Machine-learning estimates for possibly hypothetical materials (not calculations)

[ML-DFT (r2SCAN)] Mg6Zr3TiIn2Au [Fmmm, #69]: compression modulus = 73 GPa
[ML-r2SCAN with HSE06 band edges] TlVO(SO4)2 [P212121], Pd on O's site (remark: further charges may be stable): (1+/0) thermodynamic transition level above the valence band edge = 1.72 eV
[ML-r2SCAN with hybrid band edges] amorphous Mg0.7Hf0.3O1.3/Si3Ge interface (remark: a learned potential made the glass; this method failed a lab check): conduction-band edge of Mg0.7Hf0.3O1.3 above that of Si3Ge = 1.89 eV
[ML-r2SCAN with HSE06 band edges] ordered AgGa0.5Al0.5O2 [P-3m1, #164], F atom occupying an O lattice site (F_O) (remark: further charges may be stable): (1+/0) thermodynamic transition level above the valence band edge = 2.37 eV
[ML-r2SCAN+rVV10 with HSE06 band edges] interface between Ir(111) and Li2O(111): ΦBn = 5.47 eV
[ML-r2SCAN+rVV10 with HSE06 band edges] CaTe(100) (Fm-3m)/InGaP2(100) (P-4m2) [zincblende (110)] interface: valence-band edge of CaTe above that of InGaP2 = 0.03 eV
[ML-DFT (r2SCAN)] BaSn7Sr12 [R-3, #148], at 300 K: isotopically pure lattice thermal conductivity = 0.69 W m⁻¹ K⁻¹
[ML-DFT (r2SCAN)] RbNaCaY4O8 [Cmc2_1, #36]: G = 52 GPa
[ML-DFT (r2SCAN)] YSc2Ga2P9Au8 [R-3m, #166]: compression modulus = 99 GPa
[ML-r2SCAN+rVV10] amorphous S13Te87 (remark: a learned potential made the glass): tensile modulus = 18.7 GPa
[ML-r2SCAN+rVV10] BiGaO2 [P6_3/mmc, #194]: predicted band gap = 0.00 eV
[ML-HSE06 with spin-orbit coupling where it matters, averaged at 300 K, over all directions] SrBePH [P3m1, #156]: ⟨mh*⟩ (HSE06) = 0.57 m0
[ML-r2SCAN+rVV10] BaCeAgSe2S [Cmcm, #63]: predicted band gap = 0.66 eV
[ML-r2SCAN+U] FeSm2O4(310) [Fd-3m, #227] (remark: 4f levels left out): valence band maximum below the vacuum level = 3.48 eV
[ML-r2SCAN+rVV10] Rb2B3C2N [C2, #5]: ΔEf = -0.41 eV atom⁻¹
[ML-hybrid DFT (HSE06)] K2BiFe2InO7 [Cc, #9]: predicted band gap = 3.70 eV